HgNa4Te2 (P4/mmm, no. 123) was studied in ML-r2SCAN meta-GGA, where its predicted band gap Eg equals 1.37 eV. Within ML-r2SCAN meta-GGA, ZnCd3Mg8S12 (P1, no. 1) is found to have a predicted band gap Eg of 3.15 eV.